According to ML-r²SCAN+rVV10 with HSE06 band edges, a tetragonal LiOH(001)/kesterite Cu2ZnSnS4(100) stack has a valence band discontinuity ΔEv (positive if higher in the film) of 0.2 eV.
According to ML-r²SCAN+rVV10 with HSE06 band edges, a tetragonal BaSrTi2O6(100) [perovskite (110)]/rhombohedral MgTiO3(0001) stack has a valence band discontinuity ΔEv (positive if higher in the film) of 0.5 eV.